# Learned estimates of DFT results

tetragonal GaNbO6Sr2 in I4/m, no. 87 by ML-r²SCAN+U shifted to the HSE06 gap => refractive index at long wavelengths 2.05